Approximate values: calculated results with some random noise added.

For the upper bound on the migration barrier (in all three dimensions) for hydrogen diffusing interstitially in 4H-carborundum (1+ charge state), the approximate DFT-r2SCAN value is about 0.73 eV.
The approximate DFT-r2SCAN number for the upper bound on the migration barrier (within the (1 0 0) plane) of diffusion of aluminum-site beryllium via aluminum vacancies in θ-aluminum(III) oxide (4- charge state) (remark: The guest and the vacancy have formal charges of one sign, so they may repel, and be kept together only by the definition) is about 2.41 eV.
What does approximate DFT-r2SCAN give for the upper bound on the migration barrier (in all three dimensions) of Pt migration by the interstitial mechanism in SiO2 (P3221, α-quartz, charge +2)? about 2.09 eV.
The approximate DFT-r2SCAN value of the upper bound on the migration barrier (in all three dimensions) for Cu migration by the interstitial mechanism in BeO (P63mc, wurtzite, charge +1) is 1.36 eV.
The entry for chlorine diffusing interstitially in garnet Y3Al5O12 (1- charge state) (remark: In r2SCAN a form with the displaced host atom further from the guest, or the host further rearranged, lies up to 0.7 eV below the lowest compact form) records the approximate DFT-r2SCAN upper bound on the migration barrier (in all three dimensions) as about 1.14 eV.
Modelling manganese diffusing interstitially in polar orthorhombic hafnium(IV) oxide (neutral charge state, unpaired electrons: 1) (remark: If the spin changes on the way, to 3 unpaired electrons, the barrier in r2SCAN could be as low as 1.61 eV; If the spin changes on the way, to 3 unpaired electrons, the barrier in HSE06 could be as low as 1.47 eV) with approximate DFT-r2SCAN, one finds that the upper bound on the migration barrier (within the (0 1 0) plane) is 2.21 eV.
The approximate DFT-r2SCAN value of the upper bound on the migration barrier (in all three dimensions) for diffusion of titanium-site silicon via titanium vacancies in hcp titanium is 1.41 eV.
Evaluating the upper bound on the migration barrier (within the (0 1 0) plane) for copper diffusing interstitially in ordered ferroelectric hafnium zirconate (2+ charge state, unpaired electrons: 1) with approximate DFT-r2SCAN gives 1.97 eV.
